Crystal & Symmetry & Method & Average LTC at room temperature excluding isotope scattering, from r2SCAN Boltzmann transport calculations [W/mK] \\
\hline
Mg3Zn6Te2Se6S & P-6m2 & ML-r²SCAN+rVV10 & 9 \\